Estimates for ideal, clean interfaces

* R-3m Ti8C5(01-12) on Fm-3m LaS(100): surrogate r²SCAN+rVV10 work of separation 1.57 J/m²
* Cmcm TiSi2(010) on I-42d ZnSnP2(100): surrogate r²SCAN+rVV10 (remark: this method failed a lab check: work of separation) work of separation 1.65 J/m²
* Fm-3m DyH2(110) on P4/nmm TaMoN(001): surrogate r²SCAN+rVV10 work of separation 1.69 J/m²
* F-43m BN(110) on Pbca HfO2(010): surrogate r²SCAN+rVV10 work of separation 1.57 J/m²
* Fm-3m Cu(111) on Pm-3m Ti3AlC(100): surrogate r²SCAN+rVV10 work of separation 3.17 J/m²
* La(001) on VC(001) (rock salt structure): surrogate r²SCAN+rVV10 (remark: this method has passed no lab check, and failed one on pairs that react) work of separation 2.34 J/m²
* R-3m SrUO4(01-12) on C2/m Y2Si2O7(110): surrogate r²SCAN+rVV10 work of separation 1.35 J/m²
* Mg(0001)/LiF(001) interface: surrogate r²SCAN+rVV10 (remark: this method failed a lab check: a work of adhesion's change between two substrates) work of separation 0.22 J/m²
* Pm-3m NdCd(100) on P-3m1 Ni2In3(0001): surrogate r²SCAN+rVV10 work of separation 2.49 J/m²
* Pbca HfO2(010) on Pm-3m K3OI(100): surrogate r²SCAN+rVV10 work of separation 2.13 J/m²
* P4/nmm ZrSiS(001) on Fd-3m TiW(100) [bcc (100)]: surrogate r²SCAN+rVV10 work of separation 2.27 J/m²
* P-3m1 Sb2Te(0001) on C2/c Ta2O5(100): surrogate r²SCAN+rVV10 (remark: this method failed a lab check: work of separation) work of separation 0.32 J/m²
* P6_3/mmc Co(10-10) on R-3 ScCl3(0001): surrogate r²SCAN+rVV10 (remark: this method failed a lab check: work of separation) work of separation 0.45 J/m²
* Pm-3m LaCd(110) on F-43m AlAs(110): surrogate r²SCAN+rVV10 (remark: this method failed a lab check: work of separation) work of separation 1.8 J/m²
* P-3m1 HfTe2(0001) on I-4 Ni3P(110): surrogate r²SCAN+rVV10 work of separation 0.86 J/m²
* P6_3/m LaBr3(10-10) on R-3m RbTmS2(0001): surrogate r²SCAN+rVV10 work of separation 0.24 J/m²
* P-3m1 Sb2Te(0001) on P63/mmc Na3As(0001): surrogate r²SCAN+rVV10 (remark: this method failed a lab check: work of separation) work of separation 0.44 J/m²
* RuAl(110)/TiB(210) interface: surrogate r²SCAN+rVV10 (remark: this method has passed no lab check, and failed one on pairs that react) work of separation 4.55 J/m²
* P4/nmm ZrSiSe(001) on Fd-3m C(111): surrogate r²SCAN+rVV10 (remark: this method failed a lab check: work of separation) work of separation 1.73 J/m²
* P4/nmm Ta2Se(001) on Fm-3m Au(100): surrogate r²SCAN+rVV10 work of separation 0.9 J/m²
* Fm-3m InTe(100) on P21/c NdS2(100): surrogate r²SCAN+rVV10 (remark: this method failed a lab check: work of separation) work of separation 0.55 J/m²
* Fd-3m YIr2(100) on P-43m Cu3TaS4(100): surrogate r²SCAN+rVV10 (remark: this method failed a lab check: work of separation) work of separation 2.26 J/m²
* C2/m Ni3Sn4(100) on Fm-3m NbN(100): surrogate r²SCAN+rVV10 work of separation 2.29 J/m²
* P4/mmm PdHg(101) on P6_3mc AlN(11-20): surrogate r²SCAN+rVV10 (remark: this method failed a lab check: work of separation) work of separation 1.27 J/m²